Surrogate-model predictions

Crystal, Symmetry, Case, Theory, Remark, Result
beta-Si3N4, P63/m, I on N's site next to a vacancy of N, surrogate HSE06 hybrid DFT, shallow levels aren't counted, transition level ε(2−/3−) measured from the VBM 5.32 eV
3C-silicon carbide, -, sulfur–phosphorus defect pair (SC–PC), ML-estimated HSE06 hybrid DFT, shallow levels aren't counted, transition level ε(3+/2+) measured from the VBM 1.89 eV
ferroelectric orthorhombic hafnium oxide, -, tungsten–silicon defect pair (WHf–SiHf), surrogate HSE06 hybrid DFT, shallow levels aren't counted, transition level ε(4−/5−) measured from the VBM 5.44 eV
rhombohedral lanthanum aluminate, "R-3c, #167", fluorine–carbon defect pair (FO–CO), ML-estimated HSE06 hybrid DFT, shallow levels aren't counted, transition level ε(3+/1+) measured from the VBM 2.49 eV
alpha-Al2O3, R-3c, Mg on Al's site next to Sn on Al's site, ML-HSE06 hybrid DFT, shallow levels aren't counted, transition level ε(0/2−) measured from the VBM 6.26 eV
2H-molybdenum disulfide, "P63/mmc, #194", niobium–boron defect pair (NbMo–BMo), ML-HSE06 hybrid DFT, shallow levels aren't counted, transition level ε(1−/2−) measured from the VBM 0.65 eV
MgO, Fm-3m, C on O's site next to interstitial F, ML-estimated HSE06 hybrid DFT, shallow levels aren't counted, transition level ε(1+/0) measured from the VBM 2.97 eV
gallium nitride, -, iron–potassium defect pair (Fe_i–K_Ga), ML-HSE06 hybrid DFT, shallow levels aren't counted, transition level ε(2+/1+) measured from the VBM 0.51 eV
2H-tungsten diselenide, -, tantalum–carbon defect pair (TaW–CW), ML-estimated HSE06 hybrid DFT, shallow levels aren't counted, transition level ε(1−/2−) measured from the VBM 1.04 eV
monoclinic gallium oxide, -, aluminum–silver defect pair (AlGa–AgGa), ML-estimated HSE06 hybrid DFT, shallow levels aren't counted, transition level ε(1−/2−) measured from the VBM 1.96 eV
rutile GeO2, P42/mnm, Al on Ge's site next to Si on Ge's site, estimated HSE06 hybrid DFT, shallow levels aren't counted, acceptor ionization energy (0/1−) 0.38 eV
CaF2, Fm-3m, As on F's site next to a vacancy of Ca, estimated HSE06 hybrid DFT, shallow levels aren't counted, transition level ε(3+/2+) measured from the VBM 2.02 eV
wurtzite AlN, P63mc, Cd on Al's site next to a vacancy of Al, ML-predicted HSE06 hybrid DFT, shallow levels aren't counted, transition level ε(1−/2−) measured from the VBM 2.36 eV
zinc oxide, -, scandium–silver defect pair (ScZn–AgZn), ML-HSE06 hybrid DFT, shallow levels aren't counted, transition level ε(1+/0) measured from the VBM 0.72 eV
alpha-quartz silica, -, copper–arsenic defect pair (Cu_i–As_Si), estimated HSE06 hybrid DFT, shallow levels aren't counted, transition level ε(1+/0) measured from the VBM 3.1 eV
InGaZnO4, P2/m, "Al on Ga's site next to Be on Ga's site, an ordered alloy", surrogate HSE06 hybrid DFT, shallow levels aren't counted, acceptor ionization energy (0/1−) 0.8 eV
zircon-type ZrSiO4, -, tellurium–beryllium defect pair (TeO–BeZr), surrogate HSE06 hybrid DFT, shallow levels aren't counted, transition level ε(1−/2−) measured from the VBM 2.82 eV
C, Fd-3m, Ga on C's site next to Ga on C's site, ML-estimated HSE06 hybrid DFT, shallow levels aren't counted, transition level ε(1+/0) measured from the VBM 0.66 eV
ordered Hf0.5Zr0.5O2, "Pc, #7", "vacancy–beryllium defect pair (VZr–BeZr), ordered alloy structure", ML-estimated HSE06 hybrid DFT, shallow levels aren't counted, transition level ε(2−/3−) measured from the VBM 1.99 eV
hafnium silicate, "I41/amd, #141", niobium–carbon defect pair (NbHf–CO), estimated HSE06 hybrid DFT, shallow levels aren't counted, transition level ε(3+/1+) measured from the VBM 2.43 eV
zinc telluride, -, fluorine–chlorine defect pair (FTe–ClTe), ML-HSE06 hybrid DFT, shallow levels aren't counted, transition level ε(0/2−) measured from the VBM 2.1 eV
diamond cubic Si, Fd-3m, Se on Si's site next to interstitial F, ML-HSE06 hybrid DFT, shallow levels aren't counted, transition level ε(1+/0) measured from the VBM 1.11 eV
zinc-blende Si0.5Ge0.5, -, "nitrogen–gold defect pair (NGe–AuGe), ordered alloy structure", ML-predicted HSE06 hybrid DFT, shallow levels aren't counted, transition level ε(1−/2−) measured from the VBM 0.95 eV
sphalerite (zinc sulfide), -, niobium–sodium defect pair (NbZn–NaZn), ML-estimated HSE06 hybrid DFT, shallow levels aren't counted, acceptor ionization energy (0/1−) 2.94 eV